Estimated by a model fitted to DFT

Q: What does ML-r²SCAN give for H migration by the interstitial mechanism in ZnTe (space group F-43m) (zinc-blende, charge +1)?
A: The migration barrier is 0.51 eV.

Task: estimate the ML-predicted r²SCAN result for arsenic diffusing interstitially in 4H-SiC (q = +1).
Answer: migration barrier 2.46 eV